Estimated by a model fitted to DFT

formula & theory & remark & ideal work of separation [J/m^2] \\
\hline
Hf3AlN(021) (Cmcm) grown on SrMg2N2(0001) (P-3m1) & ML-r²SCAN+rVV10 & this method failed a lab check: work of separation & 2.08 \\
yttrium disilicide (10-10) (P6/mmm) grown on aluminum arsenide (100) (F-43m) & ML-r²SCAN+rVV10 & this method failed a lab check: work of separation & 2.15 \\
tungsten(100) (Im-3m) grown on beryllium oxide (11-20) (P63mc) & ML-r²SCAN+rVV10 & this method failed a lab check: work of separation & 2.29 \\
aluminum(100) (Fm-3m) grown on manganese dioxide (100) (P42/mnm) & ML-r²SCAN+rVV10 & this method failed a lab check: work of separation & 3.71 \\
zinc telluride (110) (F-43m) grown on copper aluminum ditelluride (110) (I-42d) & ML-r²SCAN+rVV10 & - & 0.95 \\
iron(110) (Im-3m) grown on vanadium aluminum carbide (0001) (P63/mmc) & ML-r²SCAN+rVV10 & - & 5.49 \\
titanium monosilicide (210) covered by ruthenium aluminide (110) & ML-r²SCAN+rVV10 & this method has passed no lab check, and failed one on pairs that react & 4.04 \\
Zr3Al3C5(0001) (P63/mmc) grown on molybdenum dioxide (010) (P21/c) & ML-r²SCAN+rVV10 & - & 3.14 \\
P63/mmc Ti(0001) on I41/a CaZnF4(112) & ML-r²SCAN+rVV10 & this method failed a lab check: work of separation & 2.15 \\
Pnma IrGe(011) on P42/nmc HfO2(001) & ML-r²SCAN+rVV10 & this method failed a lab check: work of separation & 1.01 \\
Pm-3m CsBr(110) on I41/amd YVO4(110) & ML-r²SCAN+rVV10 & - & 0.41 \\
P213 PtAl(110) on Fm-3m Au(111) & ML-r²SCAN+rVV10 & - & 2.63 \\
platinum manganese (110) (P4/mmm) grown on iridium(111) (Fm-3m) & ML-r²SCAN+rVV10 & - & 4.56 \\
Pm-3m NbRh3(110) on R-3m NaErS2(10-14) & ML-r²SCAN+rVV10 & this method failed a lab check: work of separation & 1.78 \\
dititanium nitride (111) covered by sodium(110) & ML-r²SCAN+rVV10 & this method has passed no lab check, and failed one on pairs that react & 0.98 \\
praseodymium hexaboride (111) (Pm-3m) grown on cobalt(0001) (P63/mmc) & ML-r²SCAN+rVV10 & - & 2.93 \\
titanium dioxide (110) (P42/mnm) grown on SrGa2Te4(110) (Cccm) & ML-r²SCAN+rVV10 & - & 0.57 \\
erbium(10-10) (P63/mmc) grown on rubidium azide (112) (I4/mcm) & ML-r²SCAN+rVV10 & this method failed a lab check: work of separation & 1.39 \\
Pm-3m Ti3AlC(110) on Pmmn Ag3Sn(100) & ML-r²SCAN+rVV10 & - & 3.21 \\
niobium(111) (Im-3m) grown on CaGa2As2(10-14) (R-3m) & ML-r²SCAN+rVV10 & this method failed a lab check: work of separation & 2.42 \\
pentavanadium trisilicide (101) (I4/mcm) grown on silver metagermanate (010) (P212121) & ML-r²SCAN+rVV10 & this method failed a lab check: work of separation & 3.43 \\
Sc5Si3(0001) (P63/mcm) grown on copper(II) sulfide (0001) (P63/mmc) & ML-r²SCAN+rVV10 & - & 3.92 \\
vanadium aluminum carbide (0001) (P63/mmc) grown on antimony(0001) (R-3m) & ML-r²SCAN+rVV10 & - & 2.06 \\
Pm-3m AuZn(100) on P63/mmc Mg(10-10) & ML-r²SCAN+rVV10 & - & 2.43 \\